Estimated by a model fitted to DFT

Q: What does ML-estimated HSE06 give for a bromine–manganese defect pair (Br_{O}–Mn_{Al}) in α-Al2O3 (space group R-3c) (remark: shallow levels aren't counted)?
A: The (0/-) level relative to the valence band maximum is 6.75 eV.

Q: What does estimated HSE06 give for B on Zn's site next to interstitial Fe in InGaZnO4 (space group P2/m) (an ordered alloy) (remark: shallow levels aren't counted)?
A: The (2+/+) level relative to the valence band maximum is 2.43 eV.

Task: estimate the surrogate HSE06 result for I on O's site next to Mg on Al's site in rhombohedral LaAlO3 (space group R-3c) (remark: shallow levels aren't counted).
Answer: (2+/0) level relative to the valence band maximum 0.93 eV

Task: estimate the ML-HSE06 result for a zinc–iron defect pair (Zn_{Ga}–Fe_{i}) in zinc-blende GaSb (remark: shallow levels aren't counted).
Answer: (+/0) level relative to the valence band maximum 0.03 eV

Q: What does estimated HSE06 give for Sn on Sc's site next to a vacancy of Sc in cubic Sc2O3 (space group Ia-3) (remark: shallow levels aren't counted)?
A: The (2+/+) level relative to the valence band maximum is 0.65 eV.

Task: estimate the estimated HSE06 result for a nickel–oxygen defect pair (Ni_{Hf}–O_{i}) in monoclinic HfO2 (remark: shallow levels aren't counted).
Answer: (4-/5-) level relative to the valence band maximum 5.45 eV

Task: estimate the estimated HSE06 result for an iodine–carbon defect pair (I_{As}–C_{i}) in zinc-blende GaAs (remark: shallow levels aren't counted).
Answer: (+/0) level relative to the valence band maximum 1.04 eV

Task: estimate the ML-HSE06 result for a lutetium–phosphorus defect pair (Lu_{Si}–P_{O}) in low quartz (SiO2) (remark: shallow levels aren't counted).
Answer: (0/-) level relative to the valence band maximum 4.45 eV